{"formula": "AgCu8Hg4Si3S8Se8", "sg": "C2", "xc": "ML-r2SCAN+rVV10", "modulus of rigidity [GPa]": 21.3}
{"formula": "Sr2GeO3 (0 1 0) surface", "sg": "P21/c", "case": "from the bulk band edges", "xc": "ML-HSE06", "IP [eV]": 4.01}
{"formula": "melt-quenched amorphous Se48Ga28S24", "xc": "ML-r2SCAN+D3", "remark": "a learned potential made the glass", "predicted electronic band gap ignoring tail states [eV]": 1.51}
{"formula": "β-Ga2O3 (-201) covered by Y5Sn3", "xc": "ML-r2SCAN", "γ_int [J m⁻²]": -4.57}
{"formula": "Hf6O (0 2 1) surface", "sg": "P2221", "xc": "ML-r2SCAN", "surface energy γ [J m⁻²]": 2.14}
{"formula": "melt-quenched amorphous B2O3-Ta2O5-SiO2 (24.3 mol% Ta2O5 and 13.1 mol% SiO2, balance B2O3)", "xc": "ML-r2SCAN with HSE06's shift", "remark": "a learned potential made the glass; this method failed a lab check", "predicted Tauc bandgap Eg [eV]": 5.23}
{"formula": "amorphous Ta0.8Ti0.2O2.4/silicon interface", "xc": "ML-r2SCAN with hybrid band edges", "remark": "a learned potential made the glass; this method failed a lab check", "CBO (insulator relative to the semiconductor) [eV]": 0.50}
{"formula": "melt-quenched amorphous Se57In35Ge8", "xc": "ML-r2SCAN+rVV10", "remark": "a learned potential made the glass", "mass density [g/cm^3]": 5.48}